Output of a DFT surrogate for materials that may not exist:

Calculations on F on O's site in AlNbO4 (space group C2/m) with ML-r2SCAN with HSE06 band edges (remark: further charges may be stable) yield a (1+/0) level relative to the valence band maximum of 4.1 eV.

With ML-r2SCAN+rVV10, we obtain for the (11-1) surface of K3La2YS6 (space group C2/m) a surface energy γ of 0.6 J/m².

With ML-r²SCAN, we obtain for trigonal Mg2F (space group P-3m1, trigonal) a resistivity ρ at 300 K of 12 μΩ cm.

With ML-HSE06 + spin-orbit coupling, we obtain for the InP/In0.125Al0.875As0.6875P0.3125 heterojunction on GaAs(001) (remark: this method failed a lab check) a hole barrier from InP into In0.125Al0.875As0.6875P0.3125 of 0.3 eV.

Calculations on the (20-21) surface of Mn4PbAs3 (space group P63/mmc) with ML-r²SCAN yield a work function φ of 4.4 eV.

Calculations on Ti4Ga11Cu3Sb4 (space group Cm) with ML-r2SCAN+rVV10 yield a modulus of elasticity in shear of 53 GPa.

With ML-r2SCAN+rVV10 with HSE06 band edges, we obtain for I4/mmm Pt2Si(101) on Pmc21 ScAlN2(010) [wurtzite (10-10)] (remark: this method failed a lab check) an n-type Schottky barrier height of 2.6 eV.

Calculations on amorphous SiO2/HfO2 with an oxide layer of 75% Pm and 25% C with ML-r²SCAN (remark: a learned potential made the glass; this method failed a lab check; the HfO2 is largely crystalline) yield a threshold voltage shift of -0.51 V.

With ML-r2SCAN+rVV10 with HSE06 band edges, we obtain for a native Au interstitial in orthorhombic GaAu3BaS4 (space group C2221, orthorhombic) (defect formation energy minimized over growth conditions) (remark: further charges may be stable) a formation energy for E_F in the middle of the band gap of 1.2 eV.

With ML-r²SCAN, we obtain for monoclinic Cs6SO (space group C2/m, monoclinic) a r2SCAN plasma frequency of 1.4 eV.

With ML-r²SCAN, we obtain for amorphous Si80Sr11Al9 oxide (remark: a learned potential made the glass) a formation energy of -3.0 eV/atom.

Calculations on a stack with a mixed oxide of bismuth (50%) and promethium (50%) between amorphous SiO2 and amorphous HfO2 with ML-r²SCAN (remark: a learned potential made the glass; this method failed a lab check; the HfO2 is largely crystalline) yield a threshold voltage shift of -0.66 V.

Calculations on monoclinic Bi2TaTi (space group P21/m, monoclinic) with ML-r2SCAN+rVV10 yield a predicted bandgap energy of 0.0 eV.

With ML-r2SCAN with HSE06's shift, we obtain for amorphous Al2O3/P2O5-doped SiO2 (10.3 mol% Al2O3 and 4.6 mol% P2O5) (remark: a learned potential made the glass; this method failed a lab check) a predicted optical band gap (Tauc) of 7.2 eV.

With ML-r2SCAN+rVV10, we obtain for the Cr(110)–molybdenum disilicide-type WSi2(110) interface (remark: this method failed a lab check) an ideal work of separation (W_sep) of 4.5 J/m².

Calculations on hexagonal Zr6SiAs2 (space group P-62m, hexagonal) with ML-r²SCAN yield a predicted bandgap energy of 0.0 eV.

With ML-r2SCAN+rVV10, we obtain for amorphous Al85Nb15 oxide (remark: a learned potential made the glass) a Young's modulus of 151 GPa.

Calculations on the Os(0001)–wurtzite-type GaN(10−10) interface with ML-r2SCAN+rVV10 with HSE06 band edges yield an n-type Schottky barrier height of 1.5 eV.

Calculations on (Ta2O5)0.464(Al2O3)0.321(CaO)0.214 glass with ML-r2SCAN+rVV10 (remark: a learned potential made the glass) yield a formation energy of -3.1 eV/atom.

Calculations on a N-for-Se substitution in monoclinic Ba2B4Se13 (space group P21/c, monoclinic) with ML-HSE (remark: further charges may be stable) yield an acceptor ionization energy (0/1−) of 0.8 eV.

Calculations on (ZnO)0.692(SnO2)0.227(Ga2O3)0.081 glass with ML-r2SCAN+rVV10 (remark: a learned potential made the glass) yield a formation energy of -1.7 eV/atom.

Calculations on a native P interstitial in cubic ordered AlAs0.25P0.75 (space group P-43m, cubic) with ML-r2SCAN with HSE06 band edges (remark: further charges may be stable) yield an acceptor ionization energy (0/1−) of 1.4 eV.

With ML-r²SCAN, we obtain for the (101) surface of ZnYAsSe (space group I212121) a valence band maximum below the vacuum level of 4.9 eV.

With ML-r2SCAN, quasi-harmonic to first order, we obtain for monoclinic IrSi (space group P21/c, monoclinic) a r2SCAN-calculated average linear thermal expansivity at T = 300 K of 6 ×10⁻⁶ K⁻¹.

Calculations on rhombohedral LiFrSe (space group R-3m, rhombohedral) with ML-r2SCAN+rVV10 yield an isotopically pure average lattice thermal conductivity at 300 K (r2SCAN, BTE) of 1.6 W/m-K.

Calculations on Ge vacancy migration in orthorhombic GeSe (space group Pnma, orthorhombic) (ion charge: 2, path: the easiest) with ML-r2SCAN+rVV10 on a learned potential's paths yield a migration energy of 0.9 eV.

Calculations on HfTe2/MoSSe monolayer (S side down) with ML-r2SCAN+rVV10 yield an ideal work of separation (unrelaxed) of 0.3 J/m².

With ML-r2SCAN+rVV10, averaged at 300 K, we obtain for Al2SnSb2SiO12 (space group Cmm2) a mean hole effective mass m_h* of 1.6 mₑ.

With ML-r²SCAN, we obtain for tetragonal Co9Si10Ag2Sn5Sb (space group I4/mmm, tetragonal) a predicted bandgap energy of 0.0 eV.

With ML-r²SCAN, we obtain for hexagonal Tc3TaB2 (space group P6/mmm, hexagonal) a predicted bandgap energy of 0.0 eV.

Calculations on monoclinic Pt2Sc4Y2N (space group P21/c, monoclinic) with ML-r²SCAN yield a modulus of elasticity in shear of 38 GPa.

Calculations on the Au3Al/a-ZrO2 interface with ML-r²SCAN (remark: a learned potential made the glass; this method failed a lab check) yield an effective gate work function φ_m,eff of 4.2 eV.